formula	symmetry	method	elastic constant C$_{44}$ [GPa]
Sc$_{2}$InS$_{4}$	Cmcm	ML-r2SCAN	27